ML-DFT-r2SCAN gives crystalline Mo₃Ti on top of a-ZrO₂ (remark: a learned potential made the glass) an unrelaxed work of separation of 3.19 J m⁻².

ML-DFT-r2SCAN predicts that crystalline Ta₃WN₄ on top of a-Al₂O₃ (remark: a learned potential made the glass) has an unrelaxed work of separation of 1.09 J m⁻².

ML-DFT-r2SCAN gives largely disordered MoRu on amorphous HfO2 with 7 O/nm² between them (remark: a learned potential made the glass) an unrelaxed work of separation of 2.67 J m⁻².

ML-DFT-r2SCAN predicts that crystalline MoWC₂ on top of a-SiO₂ (remark: a learned potential made the glass) has an unrelaxed work of separation of 0.56 J m⁻².

ML-DFT-r2SCAN predicts that crystalline Zr₃Hf on top of a-ZrO₂ (remark: a learned potential made the glass) has an unrelaxed work of separation of 4.42 J m⁻².

ML-DFT-r2SCAN predicts that ReV on top of a-HfO₂, with 7 O/nm² at the interface (remark: a learned potential made the glass) has an unrelaxed work of separation of 3.22 J m⁻².

ML-DFT-r2SCAN gives CaNb on top of a-ZrO₂ (remark: a learned potential made the glass) an unrelaxed work of separation of 3.26 J m⁻².

ML-DFT-r2SCAN predicts that NbZr on amorphous Al2O3 with 4.5 O/nm² between them (remark: a learned potential made the glass) has an unrelaxed work of separation of 2.78 J m⁻².

ML-DFT-r2SCAN gives crystalline Sn₃Mo on top of a-Al₂O₃ (remark: a learned potential made the glass) an unrelaxed work of separation of 0.48 J m⁻².

ML-DFT-r2SCAN predicts that Ti₃Ir on top of a-SiO₂ (remark: a learned potential made the glass) has an unrelaxed work of separation of 2.95 J m⁻².

ML-DFT-r2SCAN gives crystalline NbZrC₂ on top of a-ZrO₂, with 7 O/nm² at the interface (remark: a learned potential made the glass) an unrelaxed work of separation of 2.98 J m⁻².

ML-DFT-r2SCAN gives largely disordered TcZr on amorphous ZrO2 (remark: a learned potential made the glass) an unrelaxed work of separation of 4.26 J m⁻².

ML-DFT-r2SCAN gives crystalline Ta3MoC4 on amorphous SiO2 (remark: a learned potential made the glass) an unrelaxed work of separation of 0.90 J m⁻².

ML-DFT-r2SCAN predicts that crystalline W₃YN₄ on top of a-Al₂O₃, with 7 O/nm² at the interface (remark: a learned potential made the glass) has an unrelaxed work of separation of 3.39 J m⁻².

ML-DFT-r2SCAN gives Ru3Rh on amorphous HfSiO4 (remark: a learned potential made the glass) an unrelaxed work of separation of 1.04 J m⁻².

ML-DFT-r2SCAN gives crystalline Ba₃Ru on top of a-HfSiO₄, with 7 O/nm² at the interface (remark: a learned potential made the glass) an unrelaxed work of separation of 2.28 J m⁻².